To the reader: each result here is what a machine-learned model estimates the named functional would give, not a calculation or measurement. Some random noise has been added.

The entry for one zinc atom in an interstitial position at the boundary between Si (111) and a film of Hf5Ge3 (remark: an idealized interface) records the estimated r2SCAN segregation energy (energy change on moving the dopant from inside the semiconductor to its most stable interface site) as -2.2 eV.
Turning to Ta5Si3 on SiGe (001) with substitutional magnesium on the Si site at the interface (remark: an idealized interface), the estimated r2SCAN segregation energy (best interface site versus semiconductor bulk, negative values favour pile-up) amounts to about -2.33 eV.
Our estimated r2SCAN estimate of the segregation energy (final minus initial energy as the dopant leaves the semiconductor interior for the best interface site) for the Zn/Si (110) heterointerface hosting a single nitrogen atom replacing Si (remark: an idealized interface) is -2.12 eV.
Property: segregation energy (energy change on moving the dopant from inside the semiconductor to its most stable interface site); system: zinc occupying one Ge site at the Ge (001) face beneath a layer of FeGe (remark: an idealized interface); estimated r2SCAN value: -0.97 eV.
Estimated r2SCAN puts the minimum segregation energy (interface minus semiconductor interior, at the most favourable site) for the PtSn/Si (111) heterointerface hosting boron at a site normally held by Si (remark: an idealized interface) at -0.8 eV.
The table lists the estimated r2SCAN interface segregation energy (referenced to the dopant inside the semiconductor, negative if the best interface site attracts it) for an interstitial tantalum atom in the interfacial region of La/Si (001) (remark: an idealized interface) as -1.9 eV.
Next is antimony on a host lattice site at the interface of Si (001) with an overlayer of NbCrN (remark: an idealized interface), where estimated r2SCAN puts the bulk-to-interface segregation energy at -0.71 eV.
Checked the estimated r2SCAN interface segregation energy (referenced to the dopant inside the semiconductor, negative if the best interface site attracts it) for V4As3 on Si (111) with the Na_i defect at the interface (remark: an idealized interface) and got -1.42 eV.
Here the best-site segregation energy for the F_i defect at the interface between Zr2Cu (relaxed from COD 1524981) and Si (111) (remark: an idealized interface) is given by estimated r2SCAN as -1.8 eV.
What does estimated r2SCAN give for the dopant segregation energy (best interface site relative to the semiconductor interior, negative if the interface is preferred) of substitutional sulfur at the interface of Si (001) with an overlayer of BaGe (remark: an idealized interface)? about -2.86 eV.
In the estimated r2SCAN description of the a-Zr0.6Tm0.4O1.54N0.17/Si (001) heterointerface hosting an interstitial cobalt atom (remark: an idealized interface; a learned potential made the glass), the interface segregation energy (lowest-energy interface site minus semiconductor bulk site) is about -2.2 eV.
Applied to the carbon-on-Si substitution at an interface site in the Pt (fcc)/SiGe (110) stack (remark: an idealized interface), estimated r2SCAN gives the interfacial segregation energy as -0.4 eV.
Estimated r2SCAN predicts the segregation energy for magnesium at a site normally held by Si located at the Si (001)/alpha-FeSi2 (tetragonal) boundary (remark: an idealized interface) to be about -3.5 eV.
The estimated r2SCAN functional places the best-site segregation energy for the TiSi2 (C54)/SiGe (110) interface with aluminum at a site normally held by Si (remark: an idealized interface) at about -0.74 eV.
